| formula | space group | functional | F_vib(600 K) [meV per atom] |
|---|---|---|---|
| orthorhombic La2MnC3 | Immm | ML-DFT-r2SCAN | -79 |
| tetragonal AgTlCr2O8 | I-4m2 | ML-DFT-r2SCAN | -76 |
| trigonal HoTmHf2Sb2O12 | P-31c | ML-DFT-r2SCAN | -48 |
| orthorhombic AgZn2GaTe4 | Pbca | ML-r2SCAN+rVV10 | -218 |
| rhombohedral NaPF6 | R-3 | ML-DFT-r2SCAN | -57 |
| Ag2SnTe3 | Imm2 | ML-DFT-r2SCAN | -258 |
| trigonal SrCdZnF6 | P-31c | ML-DFT-r2SCAN | -123 |
| tetragonal Hf3Co2 | P4_2/mnm | ML-DFT-r2SCAN | -189 |
| orthorhombic LiZrO(NbO4) | Pnma | ML-DFT-r2SCAN | -42 |
| orthorhombic RbCdAsS2 | Pcca | ML-r2SCAN+rVV10 | -196 |
| rhombohedral Mg5O8 | R-3m | ML-r2SCAN+U | -14 |
| monoclinic TiCl3 | C2/c | ML-r2SCAN+U+rVV10 | -139 |
| monoclinic Li2CdSiTeS3 | Cm | ML-r2SCAN+rVV10 | -120 |
| tetragonal Co14IrPt | P4/mmm | ML-DFT-r2SCAN | -127 |
| Th6Mn23-type Hf6Co23 | - | ML-DFT-r2SCAN | -131 |
| triclinic Sc2Hg3Ge2S8 | P-1 | ML-r2SCAN+rVV10 | -162 |
| Hg2Sb2O7 | Fd-3m | ML-DFT-r2SCAN | -66 |
| rhombohedral Li4Ta3CdF21 | R-3 | ML-DFT-r2SCAN | -84 |
| monoclinic AgCuV2O6 | C2/c | ML-DFT-r2SCAN | -80 |
| Be6SiO8 | Ccce | ML-DFT-r2SCAN | 61 |
| orthorhombic V2ZnCuO7 | Imma | ML-r2SCAN+U | -42 |
| trigonal Be3Te2S | P-3m1 | ML-r2SCAN+rVV10 | -87 |
| orthorhombic C5H4CuN3S | Pnma | ML-r2SCAN+rVV10 | 91 |
| tetragonal BaCe2ZnO5 | I4/mcm | ML-DFT-r2SCAN | -109 |
| triclinic NiRh2F12 | P-1 | ML-r2SCAN+U+rVV10 | -75 |
| Zn2GaAgBSO4 | P-1 | ML-r2SCAN+rVV10 | -63 |
| Ba2Mg(GaO3)2 | R-3m | ML-DFT-r2SCAN | -79 |
| tetragonal Cu2MgTiS4 | P-42m | ML-DFT-r2SCAN | -123 |
| monoclinic Nd2HfCuO6 | P2_1/c | ML-DFT-r2SCAN | -75 |
| rhombohedral KPF6 | R-3 | ML-DFT-r2SCAN | -65 |
| Ag5O8 | R-3m | ML-r2SCAN+U | -66 |
| triclinic Lu3AuS6 | P-1 | ML-DFT-r2SCAN | -148 |